At the ML-r2SCAN meta-GGA level, NbGa2NiIr5Ru6 [Cmmm] shows an elastic constant (C12) of 187 GPa.
According to ML-r2SCAN meta-GGA, orthorhombic Cd2BeS3 [#44] has an elastic constant (C12) of 36 GPa.
At the ML-r2SCAN meta-GGA level, tetragonal Sr7Mg24In2Rh12Au4 [#119] shows an elastic constant (C12) of 44 GPa.
According to ML-r²SCAN+rVV10, B4H5N9Ag [P21/c] has an elastic constant (C12) of 33 GPa.